Estimates, from a fitted model

For each compound: ML-estimated Young's modulus [GPa]; ML-estimated bulk modulus B [GPa]; ML-estimated highest phonon frequency [cm⁻¹]; ML-estimated enthalpy of formation [eV atom⁻¹]
EuSn2 (Fd-3m): 61, 45.7, 154, -0.65
Sc₇I₃O₁₈: 140, 123, 803, -2.7
CO3: 14, 7.4, 1930, -0.30
EuMnSeS: 62, 47.6, 279, -1.7
Er₀.₂₀₀₁Gd₀.₄₆₆₉Yb₀.₆₆₇Lu₀.₆₆₇Ge₂O₇: 160, 142, 907, -2.9
Mn₁.₅₄Fe₀.₄₆AlCu₂: 140, 103, 328, -0.12
Ti₀.₈In₀.₂: 130, 107, 270, -0.16
Pt₀.₆Rh₀.₄: 270, 272, 214, 0.00